Throughout this document, values are a machine-learned model's estimates of what the named functional would produce, not calculations or measurements. Some random noise has been added.

Turning to a single nickel interstitial at the junction of NiGe (MnP type) and Si (110) (remark: an idealized interface), the ML-r2SCAN segregation energy (energy change on moving the dopant from inside the semiconductor to its most stable interface site) amounts to -1.7 eV.
Evaluating the best-site segregation energy (interface minus semiconductor interior) for aluminum at a site normally held by Si at the SiGe (001) face beneath a layer of amorphous Hf₀.₉Si₀.₁O₁.₄₅N₀.₃₆ (remark: an idealized interface; a learned potential made the glass) with ML-r2SCAN gives about -1.2 eV.
In ML-r2SCAN, the solute segregation energy (energy with the dopant at its preferred interface site less that with it in the semiconductor) associated with the amorphous La₂O₃/Si (001) heterointerface hosting substitutional phosphorus on the Si site (remark: an idealized interface; a learned potential made the glass) is -0.7 eV.
With ML-r2SCAN, the segregation energy (best interface site versus semiconductor bulk, negative values favour pile-up) for bismuth occupying one Ge site placed at the Er₅Si₃ (Mn5Si3 type)-on-Ge (111) interface (remark: an idealized interface) is -2.5 eV.
Q: What is the ML-r2SCAN bulk-to-interface transfer energy (dopant energy at the best interface site minus that in the semiconductor) for Nb₃Pt (relaxed from COD 1538015) on Si (001) with one iron atom in an interstitial position at the interface (remark: an idealized interface)? A: -2.6 eV.
Turning to substitutional selenium on the Ge site sitting between the YSi (CrB type) film and the Ge (110) surface (remark: an idealized interface), the ML-r2SCAN interface segregation energy (referenced to the dopant inside the semiconductor, negative if the best interface site attracts it) amounts to -2.7 eV.
The ML-r2SCAN result for the interface segregation energy of an interstitial scandium atom placed at the NiAs₂ (relaxed from COD 9012572)-on-Ge (001) interface (remark: an idealized interface) is about -3.2 eV.
Within ML-r2SCAN, the bulk-to-interface transfer energy (dopant energy at the best interface site minus that in the semiconductor) for gallium occupying one Si site at the interface that Si (001) forms with NbNi₃ (relaxed from COD 1522733) (remark: an idealized interface) comes to -1.0 eV.
According to ML-r2SCAN, the dopant segregation energy (positive if the dopant prefers the semiconductor interior to every interface site) for an extra manganese atom between lattice sites where TiN meets Si (001) (remark: an idealized interface) equals -2.4 eV.
According to ML-r2SCAN, the segregation energy (minimum dopant energy over interface sites minus its energy within the semiconductor) for an interstitial chromium atom in the interfacial region of Mo₂B/Si (001) (remark: an idealized interface) equals about -2.1 eV.
Property: segregation energy; system: the aluminum-on-Ge substitution at the Ge (001) face beneath a layer of HfGe₂ (remark: an idealized interface); ML-r2SCAN value: -0.78 eV.
The table lists the ML-r2SCAN segregation energy (dopant energy at the best interface site minus that inside the semiconductor) for the CaGe/Si (110) heterointerface hosting phosphorus substituting for Si (remark: an idealized interface) as -1.51 eV.
